Ir8Co [I4/mmm] was studied in ML-r²SCAN, where its incompressibility K equals 329 GPa.
PuGdF6 [C2] was studied in ML-r²SCAN+rVV10 shifted to the HSE06 gap, where its α at 589 nm (direct transitions only) equals 0 per μm.